rhombohedral BiGaO3 (R3c), Si_Ga by ML-HSE06 (remark: further charges may be stable) => (+1/0) level relative to the valence band maximum 4.00 eV
triclinic C14H9Cl3N2 (P-1) by ML-r²SCAN+rVV10 => hole effective mass 7.1 m₀
monolayer GeS/Pd (100) by ML-r²SCAN+rVV10 with HSE06 band edges (remark: this method failed a lab check) => electron Schottky barrier 0.99 eV
MnV2CdCoPt6 (R-3m) by ML-r2SCAN => ωp 3.31 eV
monolayer h-BN/Ag (110) by ML-r²SCAN+rVV10 with HSE06 band edges (remark: this method failed a lab check) => electron Schottky barrier 2.31 eV
La12Ni2Te2CSe (P2/m) by ML-r2SCAN => ωp 1.67 eV
Pd in W at 400 K by ML-r2SCAN => grain-boundary segregation free energy ΔG_seg -1.52 eV
amorphous titanium gallium oxide (Ga/(Ti+Ga) = 0.31) by an ML model of a learned potential => mass per unit volume 4.39 g/cm^3
monoclinic TaCrIn2Pd15Au5 (C2/m) by ML-r2SCAN => ωp 3.03 eV
orthorhombic BaSr2LuRu2O9 (Cmmm) by ML-r²SCAN+rVV10 => predicted band gap 0.00 eV
monoclinic FeBi3 (P2_1/c) by ML-r²SCAN+rVV10 => B0 31.8 GPa
CdTe0.25S0.75/AlP0.125As0.875 heterojunction, (001) orientation, at the in-plane lattice constant of GaAs by ML-HSE06+SOC (remark: this method failed a lab check) => VBM of CdS0.75Te0.25 relative to AlAs0.875P0.125 -0.05 eV
CdF2 (111)/NiAl (110) interface by ML-r²SCAN+rVV10 with HSE06 band edges => electron Schottky barrier 0.18 eV
amorphous barium zirconium silicon oxide (Zr/(Ba+Zr+Si) = 0.31, Si/(Ba+Zr+Si) = 0.19) by ML-r2SCAN (remark: a learned potential made the glass) => εs 14.8
KBi(C2S4)2·5H2O (Fdd2) by ML-r²SCAN+rVV10 => hole effective mass 6.1 m₀
Pna21 CdP2(010) on Fm-3m PbSe(100) by ML-r²SCAN+rVV10 (remark: this method failed a lab check) => ideal work of separation 0.53 J/m2
cubic Na2AgSb (F-43m) by ML-r2SCAN (remark: without LO-TO splitting) => highest-frequency Γ mode without LO–TO splitting 170 cm-1
Na2O (111)/Ag (111) interface by ML-r²SCAN+rVV10 (remark: this method failed a lab check) => ideal work of separation 0.50 J/m2
monoclinic Y2OS2(011) surface (P2_1/c) by ML-r2SCAN => E_vac − E_VBM 5.77 eV
hexagonal Pd(10-10) surface (P6_3/mmc) by ML-r2SCAN => specific surface energy 1.60 J/m2
amorphous phosphorus hafnium oxide (Hf/(P+Hf) = 0.38) by ML-r2SCAN (remark: a learned potential made the glass) => εs 7.37
orthorhombic Fe2SF3 (Amm2) by ML-HSE06 => clamped-ion dielectric permittivity ε(∞) 4.45
monoclinic Cs2LiNbTeS3 (Cc), V_Li^0, Li-rich by ML-r²SCAN+rVV10 => formation enthalpy 3.28 eV
cubic Cs9AsTe3 (Pm-3m) by ML-r2SCAN => predicted band gap 0.84 eV
monoclinic Na2GaRh2O6 (C2/m) by ML-r2SCAN => formation enthalpy -1.48 eV per atom
Ge0.90625Sn0.09375/Si0.5Ge0.5 on Ge0.9375Sn0.0625(110) by ML-HSE06+SOC (remark: this method failed a lab check) => CBM of Si0.5Ge0.5 relative to Ge0.90625Sn0.09375 0.00 eV
orthorhombic TiPo2O6 (Aea2) by ML-HSE06 => static relative permittivity 55.6
La4In2N (I41/amd) by ML-r2SCAN => intrinsic resistivity at 300 K 150 uOhm cm
triclinic K2Tl2Ge2Se3S3 (P-1) by ML-r²SCAN and r²SCAN+rVV10 => clamped-ion dielectric permittivity ε(∞) 5.49
monolayer Bi2Se3/Ru (10-11) by ML-r²SCAN+rVV10 with HSE06 band edges (remark: this method failed a lab check) => electron Schottky barrier -0.52 eV
LiMgAlP2 (P-4m2), (112) surface, from the bulk band edges by ML-r²SCAN+rVV10 => E_vac − E_VBM 5.11 eV
rhombohedral NiS(12-32) surface (R3m) by ML-r2SCAN => specific surface energy 0.79 J/m2